Estimated by a model fitted to DFT

Q: What does ML-estimated HSE06 give for I in place of one O atom paired with interstitial Na in cubic Y2O3 (space group Ia-3) (remark: shallow levels aren't counted)?
A: The energy of the +4/+3 transition below the conduction band bottom is 5.42 eV.

Q: What does ML-predicted HSE06 give for Zr on In's site next to a vacancy of P in zinc-blende InP (remark: shallow levels aren't counted)?
A: The CBM-referenced depth of ε(+2/0) is 0.61 eV.

Q: What does ML-HSE06 give for the Se-on-As substitution with a vacancy left by a missing As atom as its nearest neighbour in zinc-blende GaAs (space group F-43m) (remark: shallow levels aren't counted)?
A: The transition level below conduction band (+2/0) is 0.87 eV.

Q: What does surrogate HSE06 give for Ga on the Al site paired with substitutional La on the Al sublattice in α-Al2O3 (remark: shallow levels aren't counted)?
A: The charge transition level (0/-2) below the conduction band minimum is 0.79 eV.

Q: What does ML-estimated HSE06 give for Ga on Sr's site next to Zr on Ti's site in tetragonal SrTiO3 (remark: shallow levels aren't counted)?
A: The +1/-1 thermodynamic level below the CBM is 0.21 eV.

Q: What does estimated HSE06 give for Ge substituting for Mo and the Re_Mo substitutional defect on neighbouring sites in 2H-MoS2 (space group P63/mmc) (remark: shallow levels aren't counted)?
A: The CBM-referenced depth of ε(0/-1) is 1.1 eV.

Q: What does ML-HSE06 give for C on S's site next to P on S's site in bulk 2H-WS2 (remark: shallow levels aren't counted)?
A: The -1/-2 level below the conduction band minimum is 0.25 eV.

Task: estimate the surrogate HSE06 result for a complex of a single Co interstitial and the Mn-on-Hf substitution at nearest-neighbour separation in monoclinic HfO2 (remark: shallow levels aren't counted).
Answer: -2/-3 level below the conduction band minimum 0.52 eV

Q: What does ML-predicted HSE06 give for a Cl atom occupying an O site paired with La replacing a Hf atom in hafnon, HfSiO4 (remark: shallow levels aren't counted)?
A: The transition level below conduction band (+1/0) is 6.74 eV.

Q: What does ML-predicted HSE06 give for the B_Hf-W_Hf pair in HfZrO4 (space group Pc) (an ordered alloy) (remark: shallow levels aren't counted)?
A: The ε(-2/-3) measured down from the conduction band edge is 0.57 eV.

Q: What does ML-predicted HSE06 give for a complex of Mn in place of one Ga atom and a V_O vacancy in beta-Ga2O3 (remark: shallow levels aren't counted)?
A: The transition level below conduction band (+1/-1) is 0.94 eV.

Task: estimate the ML-estimated HSE06 result for calcium replacing a silicon atom paired with a magnesium atom occupying a silicon site in β-Si3N4 (remark: shallow levels aren't counted).
Answer: CBM-referenced depth of ε(-2/-3) 3.34 eV

Q: What does surrogate HSE06 give for Na at a site normally held by Ga directly beside interstitial H in wurtzite GaN (space group P63mc) (remark: shallow levels aren't counted)?
A: The 0/-1 level below the conduction band minimum is 2.55 eV.

Task: estimate the ML-HSE06 result for a single Cu atom replacing Si immediately neighbouring the Ga_Si substitutional defect in silicon (remark: shallow levels aren't counted).
Answer: transition level below conduction band (-1/-2) 0.18 eV

Q: What does estimated HSE06 give for a nearest-neighbor pair of a magnesium atom occupying a beryllium site and potassium on the beryllium site in α-BeO (remark: shallow levels aren't counted)?
A: The charge transition level (-1/-3) below the conduction band minimum is 0.41 eV.

Task: estimate the estimated HSE06 result for the nearest-neighbour pair of F occupying one N site and the Mn interstitial in Si2N2O (space group Cmc21) (remark: shallow levels aren't counted).
Answer: charge transition level (-1/-2) below the conduction band minimum 0.64 eV

Q: What does surrogate HSE06 give for the first-neighbour pair formed by Zn substituting for W and a vacant Se site in bulk 2H-WSe2 (remark: shallow levels aren't counted)?
A: The charge transition level (-2/-3) below the conduction band minimum is 0.07 eV.

Task: estimate the ML-estimated HSE06 result for substitutional Mo on the Zn site and substitutional Ga on the Zn site side by side in wurtzite ZnO (remark: shallow levels aren't counted).
Answer: E_C − ε(+3/+2) 1.1 eV

Task: estimate the surrogate HSE06 result for Li on C's site next to a vacancy of Si in 4H-SiC (space group P63mc) (remark: shallow levels aren't counted).
Answer: charge transition level (-1/-2) below the conduction band minimum 0.94 eV

Task: estimate the estimated HSE06 result for the H_Si-In_Ge complex in zinc-blende SiGe (space group F-43m) (an ordered alloy) (remark: shallow levels aren't counted).
Answer: depth of the -1/-2 level below the CBM 0.96 eV

Task: estimate the ML-predicted HSE06 result for a nearest-neighbor pair of interstitial sodium and copper on the lanthanum site in hexagonal La2O3 (remark: shallow levels aren't counted).
Answer: transition level below conduction band (-1/-3) 0.3 eV

Q: What does ML-predicted HSE06 give for C occupying one O site in the first coordination shell of a single Cl interstitial in anatase TiO2 (remark: shallow levels aren't counted)?
A: The distance of the -1/-2 level below the conduction band is 0.13 eV.

Q: What does estimated HSE06 give for an extra, interstitial F atom beside N on the C site in cubic diamond (C) (remark: shallow levels aren't counted)?
A: The 0/-1 thermodynamic level below the CBM is 0.68 eV.

Task: estimate the ML-predicted HSE06 result for the nearest-neighbour pair of one Mo atom in place of a host Al atom and Hf on the Al sublattice in wurtzite AlN (space group P63mc) (remark: shallow levels aren't counted).
Answer: distance of the +2/+1 level below the conduction band 2.9 eV